Estimates, from a fitted model

# ML-estimated fundamental gap [eV]; ML-estimated formation enthalpy [eV/atom]; ML-estimated coefficient of thermal conductivity [W/(m K)]; ML-estimated melting point [K]; ML-estimated Debye temperature θ_D [kelvin]
yttrium vanadium bismuth oxide Y₀.₃VBi₀.₇O₄ 2.60 -2.3 1.61 1341 341
Gd₀.₀₃Ce₀.₉₇SF 2.06 -3.4 2.23 2027 344
IrSi₀.₅P₁.₅ 0.84 -0.66 13.6 1689 406
Mn2TeWO7 3.14 -1.9 1.32 1257 308
Cs₄GeSb₄Se₁₂ 1.41 -0.66 0.433 808 136
rubidium hafnium chloride Rb₂HfCl₆ 5.25 -2.3 0.88 1057 161
AlTlGe2I8Br4 2.16 -0.63 0.444 459 106
chromium bismuth tantalum oxide Cr₀.₇Bi₀.₃TaO₄ 2.35 -2.6 2.23 1959 451
TmGa₃S₆ 2.85 -1.3 1.37 1353 286
BP₂H₄IO₈ 5.95 -1.8 1.85 667 323
sodium zinc sulfide Na₂ZnS₂ (Ibam) 3.60 -1.2 2.22 1206 309
TbZn2O5 (Pbam) 3.37 -2.2 2.72 1541 401
Rb3Ba3P3InSb 1.14 -0.8 0.76 1231 172
BaLa₂Se₄ 2.19 -2.3 1.07 1872 219
Sb₂S₀.₂₅Se₂.₇₅ 1.17 -0.26 0.79 821 176
cadmium calcium fluoride Cd₀.₉Ca₀.₁F₂ 6.91 -2.6 2.24 1276 324
Pb₀.₉₂Sn₀.₀₈Se₀.₈Te₀.₂ 0.16 -0.46 1.07 1215 175
NGe₂ 1.18 0.00 16.6 1085 379
indium cobalt oxide In₀.₁Co₂.₉O₄ 1.46 -1.4 9.4 1760 524
In₈C₁₅N₂₅ (R3̄c) 3.57 0.20 5.2 865 285
manganese zinc fluoride Mn₀.₁Zn₀.₉F₂ (Fm3̄m) 7.10 -2.7 3.66 1157 407
Cd₀.₇₅In₁.₆₈Ga₀.₄₂Ag₀.₂Te₄ 1.00 -0.42 0.84 999 168
Ta₃Yb₂NO₉ 2.64 -3.2 2.84 2166 421
Tl6Zn3Te11Se 0.65 -0.31 0.52 810 140
InBi₁.₈₈Sb₀.₁₂S₄Cl 1.55 -0.60 0.68 1042 205
AgGaBa₄Se₄S₂ 2.44 -1.8 0.64 1455 211
KDySe₂O₆ 4.82 -2.0 1.58 1110 262
Ge₀.₉₈P₀.₀₂ 0.72 -0.01 13.0 942 350
Al0.14Ga0.86As 1.58 -0.45 11.7 1411 342
Bi₂Te₀.₀₂Se₂.₉₈ 0.33 -0.28 1.19 981 180
lutetium calcium sulfide Lu₁.₈Ca₀.₂S₃ 2.78 -2.3 2.25 1908 270
NiSb₀.₉₇As₀.₀₃FO₂ 3.13 -1.6 2.61 1251 351